Estimated by a model fitted to DFT

formula  theory  remark  work of separation W_sep [J m-2]
orthorhombic SrHfO3(010) on orthorhombic CoAsS(010)  ML-predicted r2SCAN+rVV10  -  1.07
hexagonal TiB2(10-12) on tetragonal Ba2ZrO4(001)  ML-predicted r2SCAN+rVV10  this method failed a lab check: work of separation  1.31